Learned estimates of DFT results for known or invented materials (not first-principles results):

ML-r²SCAN+U gives the NiSiF6(10-11) surface (R-3) (from the bulk band edges) a VBM depth below vacuum of 10.23 eV.
ML-r²SCAN gives the (11-20) surface of Co2AlSi2 (P3m1) a surface energy of 1.86 J/m2.
an ML model of the study of adsorption in HSE06+D4 (starting from r²SCAN's structures) gives the HoCo2Sb(101) surface (Pmma) an E_ads(H) from HSE06+D4 of -0.89 eV.
ML-HSE06 gives the ScCrS3(100) surface (Pnma) (from the bulk band edges) a VBM depth below vacuum of 6.61 eV.